Values estimated by a neural network for materials that may not exist (not calculations)

We ran ML-r2SCAN on melt-quenched amorphous Ga0.51In0.49O1.5 (remark: a learned potential made the glass) and found that its static relative permittivity εr is 13.9.
When Y6Pd2S (P21/c) is calculated with ML-r2SCAN, the estimated band gap is 0.00 eV.
When Ba2Ti3O8 (P312) is calculated with ML-HSE06, the clamped-ion dielectric permittivity ε(∞) is 4.11.
We ran an ML model of a learned potential on amorphous Ge27Si23Sb8Te28S14 and found that its mass per unit volume is 4.29 g/cc.